Task: estimate the ML model of the study of a defect (r²SCAN, against HSE06's band edges, with one trapped carrier's self-interaction removed) result for interstitial S in Ra₃Sn₂Te₆ (#167) (remark: further charges may be stable).
Answer: defect's formation energy in mid-gap, under the growth that favours it 1.0 eV

Q: What does ML-r²SCAN with HSE06 band edges give for a Sr vacancy defect in SrN₄ (#92) (in the growth that favours it most) (remark: further charges may be stable)?
A: The formation energy with Fermi level in mid gap is 2.6 eV.

Task: estimate the ML-r²SCAN+rVV10 with HSE06 band edges result for a native Se interstitial in LiBaLaSe₃ (#63) (in the growth that favours it most) (remark: further charges may be stable).
Answer: formation energy with Fermi level in mid gap 1.3 eV

Task: estimate the ML-r²SCAN+rVV10 with HSE06 band edges result for a substitutional F impurity at the Te site in HgCd₂Te₃ (#36) (in the growth that favours it most) (remark: further charges may be stable).
Answer: formation energy with Fermi level in mid gap 1.3 eV

Q: What does an ML model of the study of a defect (r²SCAN, against HSE06's band edges) give for interstitial Ag in SrZrO3 (Pnma) (remark: further charges may be stable)?
A: The defect's formation energy in mid-gap, under the growth that favours it is 4.3 eV.

Task: estimate the ML-r²SCAN+rVV10 with HSE06 band edges result for a substitutional P impurity at the Se site in InSiSe₃ (#162) (in the growth that favours it most) (remark: further charges may be stable).
Answer: formation energy with Fermi level in mid gap 1.2 eV

Task: estimate the ML model of the study of a defect (r²SCAN, against HSE06's band edges, with one trapped carrier's self-interaction removed) result for Ba on Ti's site in Sr2TiO4 (I4/mmm) (remark: further charges may be stable).
Answer: defect's formation energy in mid-gap, under the growth that favours it 4.5 eV

Task: estimate the ML-r²SCAN with HSE06 band edges result for a substitutional Cl impurity at the O site in Ge(SO₃)₂ (#14) (in the growth that favours it most) (remark: further charges may be stable).
Answer: formation energy with Fermi level in mid gap 2.4 eV

Task: estimate the ML model of the study of a defect (r²SCAN+rVV10, against HSE06's band edges) result for interstitial Al in K₃SiAs₃ (#15) (remark: further charges may be stable).
Answer: defect's formation energy in mid-gap, under the growth that favours it 2.8 eV

Task: estimate the ML-r²SCAN with HSE06 band edges result for a substitutional Li impurity at the Sr site in SrSiO₃ (#139) (in the growth that favours it most) (remark: further charges may be stable).
Answer: formation energy with Fermi level in mid gap 0.3 eV

Task: estimate the ML-r²SCAN+rVV10 with HSE06 band edges result for a substitutional Y impurity at the Ca site in Ba₂CaAl₂As₄ (#12) (in the growth that favours it most) (remark: further charges may be stable).
Answer: formation energy with Fermi level in mid gap -0.1 eV

Q: What does ML-r²SCAN+rVV10 with HSE06 band edges give for a substitutional N impurity at the S site in AgGaS₂ (#122) (in the growth that favours it most) (remark: further charges may be stable)?
A: The formation energy with Fermi level in mid gap is 2.4 eV.

Task: estimate the ML-r²SCAN+rVV10 with HSE06 band edges result for antisite Ge on the Te sublattice in In₂GeTe (#122) (in the growth that favours it most) (remark: further charges may be stable).
Answer: formation energy with Fermi level in mid gap 1.2 eV

Q: What does ML-r²SCAN with HSE06 band edges give for interstitial Li in BaCO₃ (#59) (in the growth that favours it most) (remark: further charges may be stable)?
A: The formation energy with Fermi level in mid gap is 1.4 eV.

Q: What does an ML model of the study of a defect (r²SCAN, against HSE06's band edges) give for interstitial N in Cu₂CdSnSe₃S (#8) (remark: further charges may be stable)?
A: The defect's formation energy in mid-gap, under the growth that favours it is 3.8 eV.

Task: estimate the ML-r²SCAN with HSE06 band edges result for a substitutional S impurity at the F site in LiHo₃Ge₂O₈F₂ (#15) (in the growth that favours it most) (remark: further charges may be stable).
Answer: formation energy with Fermi level in mid gap 2.3 eV

Task: estimate the ML model of the study of a defect (r²SCAN+rVV10, against HSE06's band edges) result for interstitial Ag in Pb₂SbI (#166) (remark: further charges may be stable).
Answer: defect's formation energy in mid-gap, under the growth that favours it 1.2 eV

Task: estimate the ML-r²SCAN with HSE06 band edges result for a substitutional Li impurity at the Zn site in ZnIn₂Se₄ (#121) (in the growth that favours it most) (remark: further charges may be stable).
Answer: formation energy with Fermi level in mid gap 0.4 eV

Q: What does ML-r²SCAN with HSE06 band edges give for a substitutional Fe impurity at the Ge site in In₂Ge₂O₇ (#15) (in the growth that favours it most) (remark: further charges may be stable)?
A: The formation energy with Fermi level in mid gap is 1.2 eV.

Q: What does ML-r²SCAN with HSE06 band edges give for a substitutional N impurity at the Te site in Ba₃Ge₄Te (#161) (in the growth that favours it most) (remark: further charges may be stable)?
A: The formation energy with Fermi level in mid gap is 2.5 eV.

Task: estimate the ML-r²SCAN with HSE06 band edges result for a substitutional Ca impurity at the Sc site in BaSc₂Si₂O₈ (#15) (in the growth that favours it most) (remark: further charges may be stable).
Answer: formation energy with Fermi level in mid gap 0.0 eV

Q: What does ML-r²SCAN with HSE06 band edges give for a substitutional S impurity at the O site in LiNbO₂ (#160) (in the growth that favours it most) (remark: further charges may be stable)?
A: The formation energy with Fermi level in mid gap is 1.6 eV.

Q: What does ML-r²SCAN+rVV10 with HSE06 band edges give for a Br vacancy defect in BaNb₂Br₁₂ (#2) (in the growth that favours it most) (remark: further charges may be stable)?
A: The formation energy with Fermi level in mid gap is 0.3 eV.

Task: estimate the ML-r²SCAN+rVV10 with HSE06 band edges result for P on S's site in CsSmSiS4 (P212121) (in the growth that favours it most) (remark: further charges may be stable).
Answer: formation energy with Fermi level in mid gap 1.5 eV

Q: What does an ML model of the study of a defect (r²SCAN, against HSE06's band edges) give for a substitutional Al impurity at the Zn site in Zn₂Mo₃O₈ (#186) (remark: further charges may be stable)?
A: The defect's formation energy in mid-gap, under the growth that favours it is -0.1 eV.

Task: estimate the ML-r²SCAN+rVV10 with HSE06 band edges result for a substitutional Cl impurity at the S site in MgCd₄S₅ (#160) (in the growth that favours it most) (remark: further charges may be stable).
Answer: formation energy with Fermi level in mid gap -0.1 eV

Q: What does ML-r²SCAN with HSE06 band edges give for a native S interstitial in B₂SO₆ (#87) (in the growth that favours it most) (remark: further charges may be stable)?
A: The formation energy with Fermi level in mid gap is 5.5 eV.

Q: What does an ML model of the study of a defect (r²SCAN, against HSE06's band edges) give for a substitutional Au impurity at the Y site in NaYZrS₄ (#10) (remark: further charges may be stable)?
A: The defect's formation energy in mid-gap, under the growth that favours it is 1.4 eV.

Q: What does ML-r²SCAN with HSE06 band edges give for a substitutional Mg impurity at the Cu site in Sr₂CuGaO₃S (#129) (in the growth that favours it most) (remark: further charges may be stable)?
A: The formation energy with Fermi level in mid gap is 2.3 eV.

Q: What does ML-r²SCAN+rVV10 with HSE06 band edges give for interstitial H in Ag₃TaS₄ (#215) (in the growth that favours it most) (remark: further charges may be stable)?
A: The formation energy with Fermi level in mid gap is 2.3 eV.

Q: What does an ML model of the study of a defect (r²SCAN, against HSE06's band edges) give for a substitutional Si impurity at the Al site in Na₃Ca₃AlP₄ (#186) (remark: further charges may be stable)?
A: The defect's formation energy in mid-gap, under the growth that favours it is 0.4 eV.

Q: What does ML-r²SCAN+rVV10 with HSE06 band edges give for F on Se's site in BaAg2GeSe4 (I222) (in the growth that favours it most) (remark: further charges may be stable)?
A: The formation energy with Fermi level in mid gap is 1.5 eV.